Output of a DFT surrogate for possibly hypothetical materials (not simulated directly)

Calculations on TlPbB5O9 (P21/c) with ML-r2SCAN yield a conduction-band effective mass of 1.58 m₀.
With ML-r²SCAN+D3, we obtain for amorphous As31Si5Te57S7 (remark: a learned potential made the glass) an estimated band gap (tail states excluded) of 1.09 eV.
With ML-r2SCAN, we obtain for HfSc3Ti3N6 (Fm-3m) a r2SCAN plasma frequency of 4.34 eV.
Calculations on an interstitial sulfur atom in ordered Ge0.25Si0.75O2 (P3_221) with an ML model of the study of a defect (r²SCAN, against HSE06's band edges) (remark: further charges may be stable) yield a ΔHf of the defect at EF = E_VBM + Eg/2 in its most favorable growth limit of 3.63 eV.
Calculations on 1L-MoS2 with an amorphous Hf0.6Al0.4O1.8 overlayer with ML-r²SCAN with hybrid band edges (remark: a learned potential made the glass; this method failed a lab check) yield a band offset CBM(Hf0.6Al0.4O1.8) − CBM(MoS2) of 2.39 eV.
With ML-GW (G0W0@HSE06), we obtain for Na12Sr2Ca3O11 (R-3m) an estimated VBM–CBM gap of 5.29 eV.
Calculations on the (110) surface of Ba2NiWO6 (Fm-3m) with ML-r²SCAN+U yield an E_vac − E_VBM of 5.82 eV.
Calculations on a dilute Ba solute in Au (Fm-3m) with ML-r2SCAN yield an enthalpy of solution from the pure element of -0.27 eV.
Calculations on amorphous Al71Ta16Nb13 oxide with ML-r²SCAN+rVV10 (remark: a learned potential made the glass) yield a Young's modulus of 136 GPa.
With ML-r²SCAN+rVV10, we obtain for HgInSeI (P3m1) a hole eff. mass of 0.50 m₀.
Calculations on La3Ta3FeSi3Ru (C2/m) with ML-HSE06 yield an estimated VBM–CBM gap of 0.00 eV.
Calculations on AcMg3Co (P2_1/m) with ML-r2SCAN yield a plasma frequency of 2.50 eV.